{"formula": "YIr on Si (001), with segregated Hf", "xc": "ML-r2SCAN", "interface energy [J/m²]": -0.2}
{"formula": "ScGa on CdS (0001)", "xc": "ML-r2SCAN", "interface energy [J/m²]": -1.7}